Surrogate-model predictions for real and hypothetical materials (not first-principles results).

[ML-HSE06] CuRhF5 in C2/c, No. 15: ε_∞ = 2.8
[ML-HSE06] In2Mo3S12 in Pbcn, No. 60: ε_∞ = 6.2
[ML-r²SCAN] La(BF4)3 in P63/m, No. 176: ε_∞ = 1.9
[ML-r²SCAN] Li8ZnCdBi2PbO13 in P-1, No. 2: ε_∞ = 4.5
[ML-HSE06, on the structure from r²SCAN+rVV10] lucabindiite (KAs4O6Cl): ε_∞ = 3.4
[ML-r²SCANh] K8NaAs5PtO19 in P-1: ε_∞ = 2.6
[ML-HSE06] Mn3Zn(VO4)4 in Pm, No. 6: ε_∞ = 4.9
[ML-HSE06] H16C21N4O6 in P-1: ε_∞ = 3.1
[ML-HSE06] Li7W5O16 in P1, No. 1: ε_∞ = 4.7
[ML-HSE06] Ba2GeSe3 in P-1, No. 2: ε_∞ = 5.6
[ML-r²SCAN+U and HSE06] CuMn4O8 in C2/m, No. 12: ε_∞ = 5.2
[ML-r²SCAN and r²SCAN+rVV10] AgAl4GaSe8 in P-42m, No. 111: ε_∞ = 5.9
[ML-HSE06] LaGaSeSO in C2, No. 5: ε_∞ = 5.6
[ML-HSE06] Li2FeBO4 in P-3m1, No. 164: ε_∞ = 3.6
[ML-r²SCAN and HSE06] Bi3SbO7 in C2221, No. 20: ε_∞ = 5.3
[ML-r²SCANh] Pb3ZnO4 in Pnma, No. 62: ε_∞ = 5.0
[ML-r²SCAN+rVV10 and HSE06] KY2InSe4 in P2/m: ε_∞ = 6.4
[ML-HSE06] ErH2(BH4) in I4/mmm: ε_∞ = 4.4
[ML-r²SCAN] Ag2ZnGeTeSe3 in Cm, No. 8: r2SCAN electronic dielectric constant = 10
[ML-HSE06] Cu2Mn2O7 in C2/c, No. 15: ε_∞ = 5.2
[ML-r²SCAN] Sr2GeSb2 in P21/c, No. 14: r2SCAN electronic dielectric constant = 12
[ML-HSE06] BaSr3Cu8(BO3)8 in P222, No. 16: ε_∞ = 3.2
[ML-HSE06] MgCa8As6 in P-1, No. 2: ε_∞ = 7.2
[ML-r²SCAN] HgZn2Si3As6 in C2, No. 5: r2SCAN electronic dielectric constant = 12